# Neural-network predictions for materials that may not exist

[an ML model of a dielectric-dependent hybrid + SOC] KNbO₃/SrZrO₃ heterojunction, coherently strained to (001)-oriented KTaO₃ (remark: this method failed a lab check): valence band offset ΔE_v (positive if lower in the second layer) = 0.45 eV
[ML-r2SCAN] β-Ga₂O₃(100) contacted by Nb₃Ir: interface energy per unit area = -0.26 J/m²